{"formula": "SrLa2Fe3O9", "sg": "P2_1/c", "xc": "ML-r2SCAN+U", "spin polarisation at Fermi level [%]": 90}
{"formula": "C10H11Cl2B3Pd", "sg": "P-1", "xc": "ML-r2SCAN+rVV10 shifted to the HSE06 gap", "birefringence at 589 nm": 0.31}